Approximate values from a learned model for known or invented materials:

| crystal | space group | method | remark | result |
|---|---|---|---|---|
| Sc3Co | Pnma | ML-DFT (r2SCAN) | - | plasma frequency ωp 1.5 eV |
| Au1 Ba1 H6 Na1 | F-43m | ML-DFT (r2SCAN) | without LO-TO splitting | highest Γ-point phonon frequency 2004 cm⁻¹ |
| In6As3PbSe7 | P21 | ML-r²SCAN+rVV10 | - | mean linear CTE at 300 K 8 10⁻⁶/K |
| solid solution of chromium in titanium at a temperature of 800 K | - | ML-DFT (r2SCAN) | - | Gibbs free energy of grain boundary segregation -0.2 eV |